Compound & Symmetry & Case & Theory & Remark & Result \\
\hline
(0001) HfGe$_{2}$N$_{4}$ surface & P6$_{3}$/mmc, #194 & - & ML-r2SCAN & - & E$_{vac}$ − E$_{VBM}$ 6.70 eV \\
BeRb$_{2}$SiO$_{4}$ & P2$_{1}$/c, #14 & - & ML-r2SCAN & - & ε$_{s}$ 7.6 \\
(010) wurtz-kesterite CZSiS surface & - & - & ML-r2SCAN & - & surface energy 0.38 J/m^2 \\
Lu8O11 & P-1 & - & ML-r²SCAN, with HSE06's ε∞ & - & ε$_{s}$ 15.2 \\
(041) AlScB$_{4}$ surface & Cmmm, #65 & - & ML-r2SCAN & - & surface energy 2.14 J/m^2 \\
Ga3AlAs4 & P-43m & Si on Ga's site & an ML model of the study of a defect (r²SCAN, against HSE06's band edges) & further charges may be stable & E$_{f}$(defect) at E$_{F}$ = (E$_{V}$ + E$_{C}$)/2 for the most favorable chemical potentials 0.37 eV \\
NaBr (100) with a Ta (111) overlayer, coincidence cell 3 & - & - & ML-r²SCAN+rVV10 & this method failed a lab check & interfacial work of separation 0.62 J/m^2 \\
HgMn$_{5}$Mg$_{2}$Ca$_{4}$Sr$_{10}$ & P23, #195 & - & ML-r2SCAN & without LO-TO splitting & highest optical phonon frequency at Γ 236 cm^-1 \\
SnMg$_{2}$I$_{6}$ & R3m, #160 & - & ML-HSE06 & - & estimated energy gap 2.90 eV \\
dicalcium diarsenate (Ca$_{2}$As$_{2}$O$_{7}$) & P2$_{1}$, #4 & oxygen vacancy & ML-HSE06 & further charges may be stable & charge-state transition level (+/0) referenced to the VBM 1.97 eV \\
BaSnO$_{3}$/BiLuO$_{3}$ heterojunction, strained to NdScO$_{3}$ (001) & - & - & an ML model of a dielectric-dependent hybrid with spin–orbit coupling & this method failed a lab check & CBO (second layer − the first layer) 1.84 eV \\
Ta$_{3}$In$_{2}$Te$_{6}$ & R32, #155 & - & ML-r²SCAN+rVV10 & - & heat of formation -0.35 eV per atom \\
cadmium in nickel at 600 K & - & - & ML-r2SCAN & - & segregation free energy at grain boundaries (ΔF$_{seg}$) -0.73 eV \\
YAg2Si2 & Pmma & (111) surface & ML-r2SCAN & - & surface energy 1.11 J/m^2 \\
Cu3Au(111) on Hf-ended SrHfO3(101) (orthorhombic perovskite structure) & - & - & ML-r²SCAN+rVV10 with HSE06 band edges & - & φ$_{Bn}$ 2.77 eV \\
Bi (0001)–La$_{2}$SiO$_{5}$ (100) (X1 oxyorthosilicate type) interface & - & - & ML-r²SCAN+rVV10 & this method failed a lab check & interfacial work of separation 0.40 J/m^2 \\
Sc8Ti & I4/mmm & - & ML-r²SCAN+rVV10 & - & bulk modulus B$_{0}$ 57 GPa \\
non-crystalline germanium-arsenic-tellurium (61 at.% Ge, 9 at.% As and 30 at.% Te) & - & - & ML-r²SCAN+rVV10 & a learned potential made the glass & E-modulus 42.6 GPa \\
(107) Zn$_{2}$FeCa$_{2}$As$_{2}$O$_{2}$ surface & I4/mmm, #139 & - & ML-r2SCAN & - & surface energy 0.76 J/m^2 \\
Ca$_{3}$Tl$_{2}$Te$_{6}$ & C2/m, #12 & - & ML-r²SCAN+rVV10 & - & estimated energy gap 0.00 eV \\
F-43m InAs(110) on Fd-3m Si(100) & - & - & ML-r²SCAN+rVV10 with HSE06 band edges & - & VBO (film − the substrate) -0.12 eV \\
Hf$_{2}$N$_{2}$S (0001)/InGaAs$_{2}$ (001) [zincblende (100)] heterostructure & - & - & ML-r²SCAN+rVV10 with HSE06 band edges & - & VBO (film − the substrate) -1.25 eV \\
Sn$_{2}$PtRuTa$_{2}$ & I-42d, #122 & gallium replacing tin & ML-r²SCAN with HSE06 band edges & further charges may be stable & charge-state transition level (0/−) referenced to the VBM 0.01 eV \\
Cu2HfIn & P63/mmc & - & ML-r2SCAN & - & plasma energy 3.85 eV \\
(21-32) Cu$_{5}$Mg surface & P6/mmm, #191 & - & ML-r2SCAN & - & surface energy 1.52 J/m^2 \\
SrSi$_{6}$N$_{8}$ (100) covered by Ta (100) & - & - & ML-r²SCAN+rVV10 with HSE06 band edges & this method failed a lab check & φ$_{Bn}$ 1.54 eV \\
Al$_{10}$Ga$_{3}$ZnHfAc & P4mm, #99 & - & ML-r2SCAN & - & electron-phonon resistivity at 300 K 15.8 μΩ cm \\
SrO (100) covered by WN (0001) & - & - & ML-r²SCAN+rVV10 with HSE06 band edges & this method failed a lab check & φ$_{Bn}$ 1.21 eV \\
Al$_{0.6}$Y$_{0.4}$O$_{1.5}$/Ga$_{2}$AsSb gate stack & - & - & ML-r²SCAN with hybrid band edges & a learned potential made the glass; this method failed a lab check & CBO (insulator − the semiconductor) 2.58 eV \\
HfH$_{2}$/BAs (110) interface & - & - & ML-r²SCAN with HSE06 band edges & this method failed a lab check & φ$_{Bn}$ 1.44 eV \\
bilayer MnPS3 & - & - & ML-r²SCAN+rVV10 & this method failed a lab check & work of adhesion 0.247 J/m^2 \\
cubic La$_{2}$O$_{3}$ (110) with a Mo$_{2}$B (211) overlayer & - & - & ML-r²SCAN+rVV10 & this method failed a lab check & interfacial work of separation 1.60 J/m^2 \\